Surrogate-model predictions

ferroelectric orthorhombic HfO2, complex of the Co_i defect and a single Br atom replacing O at nearest-neighbour separation | surrogate HSE06 | binding energy of the pair in charge state -4: 0.61 eV
4H-SiC, interstitial Co beside Pt at a Si site | estimated HSE06 (remark: shallow levels aren't counted) | -1/-2 thermodynamic level (from VBM): 2.84 eV
zinc-blende GaP (space group F-43m), Ca at a Ga site next to Ta at a Ga site | ML-predicted HSE06 | fixed-charge binding energy for Ca_Ga(-1) + Ta_Ga(+2) → Ca_Ga–Ta_Ga(+1): 0.78 eV
wurtzite AlN, Mn in interstitial configuration [0] | ML-estimated r2SCAN | migration barrier: 1.18 eV
β-Ga2O3, 1NN complex of a single Zr atom replacing Ga with Na substituting for Ga | ML-estimated HSE06 | energy released by the reaction Na_Ga(-1) + Zr_Ga(+1) → Na_Ga–Zr_Ga(0): 0.67 eV
rock-salt MgO, N_O substitution beside As on the O site | ML-predicted HSE06 | complex binding energy for total charge +1: 1.59 eV
zinc-blende GaAs, Ge on the Ga sublattice directly beside an interstitial Cr atom | ML-predicted HSE06 | binding energy for all-neutral constituents: 0.13 eV
wurtzite GaN (space group P63mc), Ca-on-Ga substitution paired with Y on the Ga sublattice at nearest-neighbour distance | estimated HSE06 | complex binding energy, Ca_Ga(+1) + Y_Ga(0) → Ca_Ga–Y_Ga(+1): 0.07 eV
orthorhombic Si2N2O, In on Si's site next to N on O's site | ML-predicted HSE06 | defect-pair binding energy for In_Si(-1) + N_O(0) → In_Si–N_O(-1): 0.03 eV
Mo (space group Im-3m), As on Mo moving with a neighbouring V_Mo, bcc | estimated r2SCAN | migration barrier: 1.53 eV
SiO2, interstitial Ga atoms with charge +3, α-quartz | ML-estimated r2SCAN | kinetic barrier to long-range diffusion: 0.18 eV
Hf0.5Zr0.5O2 in hafnia's polar orthorhombic form, with Hf and Zr in alternate (001) planes, C_i-Cu_i pair | ML-HSE06 (remark: shallow levels aren't counted) | depth of the +6/+5 level below the CBM: 4.14 eV